ML-r2SCAN gives a (11-22)-oriented GaN2SiTi4 surface (No. 187) a surface energy of 1.93 J/m2.
ML-r2SCAN+rVV10 gives the (201) surface of Mo3As2Se9O3 (Pnma) a surface energy of 0.29 J/m2.
ML-r2SCAN+rVV10 predicts that a (1 1 0)-oriented AlGaMnTe4 surface (No. 31) has a surface energy of 0.44 J/m2.
ML-r2SCAN gives the (100) surface of HfTiO4 (I-4m2) a surface energy of 0.93 J/m2.
ML-r2SCAN gives a (0 0 1)-oriented tetragonal spinel CuO4Rh2 surface a surface energy of 1.29 J/m2.
ML-r2SCAN predicts that a (01-12)-oriented C2Fe6Ge6MgV3 surface (No. 148) has a surface energy of 1.51 J/m2.
ML-r2SCAN predicts that the (0001) surface of Sr4SnW2O12 (R-3) has a surface energy of 0.76 J/m2.
ML-r2SCAN gives the (001) surface of Zr4PtB (P4/nbm) a surface energy of 1.86 J/m2.